Rough figures, taken from calculations and perturbed at random.

The φBn that approximate r2SCAN+rVV10 with HSE06 band edges assigns to SrAgP(0001) (P6₃/mmc) covered by Pt₃Ge₂(100) (Pnma) (remark: this method failed a lab check: a barrier's change between two metals on one substrate) is 1.4 eV.
With approximate r2SCAN+rVV10 with HSE06 band edges, the φBn for SnO(001) (P4/nmm) covered by HfSi₂(010) (Cmcm) (remark: this method failed a lab check: a barrier's change between two metals on one substrate) is -0.4 eV.
The φBn that approximate r2SCAN with HSE06 band edges assigns to InAlAs₂(001) contacted by Ni₃Si (remark: this method failed its lab check) is 0.45 eV.
When SiGe(100) contacted by Ni₂In (remark: this method failed its lab check) is treated with approximate r2SCAN with HSE06 band edges, the φBn is 0.36 eV.
The approximate r2SCAN+rVV10 with HSE06 band edges φBn for Sb₂Te₃(0001) (R-3m) covered by YCo₅(0001) (P6/mmm) (remark: this method failed a lab check: a barrier's change between two metals on one substrate) is 0.1 eV.
Approximate r2SCAN+rVV10 with HSE06 band edges φBn for AlAs(110) (F-43m) covered by Zr(0001) (P6₃/mmc) (remark: this method failed a lab check: a barrier's change between two metals on one substrate): about 0.96 eV.
The approximate r2SCAN with HSE06 band edges number for the φBn of Nb3Ir on InAlAs2(001) (remark: this method failed its lab check) is about 0.40 eV.
For La(111) on KBr(001) (rock salt structure), we find the approximate r2SCAN+rVV10 with HSE06 band edges φBn to be 1.40 eV.
The approximate r2SCAN with HSE06 band edges number for the φBn of Ti2Ga on GaP(001) (remark: this method failed its lab check) is about 0.8 eV.
For FeSi(110) (P2₁3) covered by Hf₅Ge₃(10-10) (P6₃/mcm) (remark: this method failed a lab check: a barrier's change between two metals on one substrate), the φBn expected from approximate r2SCAN+rVV10 with HSE06 band edges is about 1.09 eV.
For reference, the approximate r2SCAN with HSE06 band edges φBn for GaP(100) contacted by ZrVSi (remark: this method failed its lab check) is about 1.2 eV.
Approximate r2SCAN+rVV10 with HSE06 band edges puts the φBn for the 1L HfS₂/NbN(100) interface (remark: this method failed a lab check: a barrier's change between two contacts, against spectra) at 0.02 eV.
Here the φBn for monolayer PtTe2 on Ru(10-11) (remark: this method failed a lab check: a barrier's change between two contacts, against spectra) is given by approximate r2SCAN+rVV10 with HSE06 band edges as about 0.90 eV.
In the approximate r2SCAN with HSE06 band edges description of Si(100) contacted by Hf₅Si₃, with Cl segregation (remark: this method failed its lab check), the φBn is -0.2 eV.
